Surrogate-model predictions for materials that may not exist (not calculations)

## amorphous Si18.4K10.8La8Ge2.8O59.9
ML-r2SCAN+rVV10 results
remark: a learned potential made the glass
ρ: 3.47 g/cm³

## amorphous GeTeSe (atomic ratio Ge:Te:Se = 53:25:22)
ML-r2SCAN with HSE06's shift results
remark: a learned potential made the glass; this method failed a lab check
estimated Tauc-plot optical bandgap: 0.46 eV